Compound; Space group; Case; Functional; Remark; Result
MgAlF5; C2221; Mg vacancy; ML-r²SCAN with HSE06 band edges; further charges may be stable; acceptor level (0/1-) above Ev 2.55 eV
GaN with an a-B0.5Si0.5O1.07N0.46 overlayer; -; -; ML-r²SCAN with hybrid band edges; "a learned potential made the glass; this method failed a lab check"; conduction band offset (B0.5Si0.5O1.07N0.46 minus GaN) 4.00 eV
monoclinic C2GeLa6Se3; C2/m; -; ML-r2SCAN meta-GGA; -; shear modulus 40.2 GPa
hexagonal BaSiZn; P63/mmc; -; ML-r2SCAN meta-GGA; -; electron-phonon resistivity at 300 K 74 μΩ cm
tetragonal PSe4Yb; I41/acd; -; ML-r2SCAN meta-GGA; -; electron effective mass m* 13.7 m₀
monoclinic CaCo3O13V3; P21/m; -; ML-r²SCAN+U; -; hole effective mass mh* 8.0 m₀
cubic BiTi6Tl (211); Pm-3; -; ML-RPBE; -; *COOH adsorption energy ΔE from RPBE -2.52 eV
β-Ga2O3/β-Al0.75In0.5Ga0.75O3 heterojunction on β-Al0.5In0.25Ga1.25O3(−201); -; -; an ML model of a dielectric-dependent hybrid with spin–orbit coupling; this method failed a lab check; electron barrier from β-Ga2O3 into β-Al0.75In0.5Ga0.75O3 0.28 eV